Surrogate-model predictions

When the Pt interstitial, q = 0 in bixbyite Sc2O3 is calculated with ML-estimated HSE06, the migration barrier is 1.49 eV.

We ran ML-r2SCAN on vanadium interstitial migration in Si3N4 (space group No. 176) (β-phase, +3 charge state) and found that its migration barrier is 0.75 eV.

When Ba migration by the interstitial mechanism in HfSiO4 (space group I41/amd) (zircon-type, charge +2) is calculated with ML-HSE06, the hopping barrier for long-range diffusion is 0.69 eV.

We ran surrogate r2SCAN on the La_Si-V_Si pair in NiSi2 (space group Fm-3m) (fluorite-type) and found that its activation energy for migration is 2.22 eV.

When the In_Si-V_Si pair in the 0 charge state in 3C-SiC is calculated with ML-estimated HSE06, the kinetic barrier to long-range diffusion is 6.22 eV.

We ran estimated HSE06 on interstitial Sn atoms with charge +2 in Y3Al5O12 (garnet) and found that its migration barrier is 1.08 eV.

When Co on interstitial sites carrying total charge +1 in AlAs (space group F-43m) (zinc-blende) is calculated with estimated r2SCAN, the rate-limiting migration barrier is 0.61 eV.

When S on the Se site paired with a Se vacancy in charge state +2 in ZnSe (zinc-blende) is calculated with surrogate r2SCAN, the long-range migration barrier is 1.5 eV.

We ran surrogate r2SCAN on Ti atom at an interstitial site carrying total charge +2 in SnO2 (space group P42/mnm) (rutile) and found that its migration barrier is 1.16 eV.

We ran ML-estimated r2SCAN on Ti(i) carrying total charge 0 in BeO (space group P63mc) (wurtzite) and found that its diffusion barrier is 1.37 eV.

When F migration by the interstitial mechanism in Rh (space group Fm-3m) (fcc) is calculated with ML-estimated r2SCAN, the migration enthalpy is 0.85 eV.

When Al_Zr + V_Zr complex carrying total charge -5 in ZrO2 (monoclinic) is calculated with ML-estimated r2SCAN, the activation energy for migration is 2.2 eV.

When the +1 state of F_i in rutile TiO2 is calculated with ML-estimated r2SCAN, the diffusion barrier is 1.55 eV.

When Br atom at an interstitial site carrying total charge +1 in bulk 2H-WS2 is calculated with ML-predicted r2SCAN, the kinetic barrier to long-range diffusion is 0.61 eV.

We ran surrogate r2SCAN on the interstitial Co atom, q = +1 in rhombohedral LaAlO3 and found that its long-range migration barrier is 2.17 eV.

We ran surrogate r2SCAN on Zr on the Pt site paired with a Pt vacancy in Pt (fcc) and found that its migration barrier is 1.57 eV.

When the Hf_Cd-V_Cd pair, q = -2 in CdTe (space group F-43m) (zinc-blende) is calculated with ML-r2SCAN, the migration barrier is 1.5 eV.

We ran ML-predicted HSE06 on Ni_i(+3) in wurtzite ZnO and found that its hopping barrier for long-range diffusion is 1.01 eV.

We ran estimated r2SCAN on interstitial carbon diffusion in Al2O3 (space group C2/m) (θ-phase, charge +4) and found that its kinetic barrier to long-range diffusion is 1.67 eV.

We ran estimated r2SCAN on interstitial As, q = 0 in AlN (wurtzite) and found that its migration barrier is 1.18 eV.

We ran estimated r2SCAN on interstitial Mn diffusion in Cu2O (space group Pn-3m) (cuprite, charge +3) and found that its migration barrier is 0.65 eV.

When interstitial Se with charge +2 in HfO2 (space group Pca21) (polar orthorhombic) is calculated with ML-predicted HSE06, the energy barrier for diffusion (excluding formation) is 1.48 eV.

We ran ML-estimated r2SCAN meta-GGA on vanadium migration by the interstitial mechanism in GaAs (space group F-43m) (zinc-blende, charge 0) and found that its migration barrier is 1.13 eV.

We ran ML-predicted r2SCAN on Ag_i carrying total charge +2 in ZnS (zinc-blende) and found that its migration barrier is 0.44 eV.